Machine-learning estimates, not calculations

[ML-HSE06] monoclinic HfO2 in P21/c, Ba in place of one Hf atom paired with a Si atom occupying an O site (remark: shallow levels aren't counted): transition level above valence band (+2/0) = 3.26 eV